Machine-learning estimates, not calculations

- Cmc21 Cs2Se3(010) on I4/mmm XeF2(101): surrogate r2SCAN+rVV10 work of separation 0.32 J/m²
- Ca2Ge (100) [Pnma] deposited on ScPO4 (110) [I41/amd]: surrogate r2SCAN+rVV10 work of separation 0.8 J/m²
- R-3m Bi(01-12) on R-3 MgTiO3(01-12): surrogate r2SCAN+rVV10 (remark: this method failed a lab check: work of separation) work of separation 0.42 J/m²
- P-3m1 CaI2(0001) on P4mm BaTiO3(110): surrogate r2SCAN+rVV10 work of separation 0.27 J/m²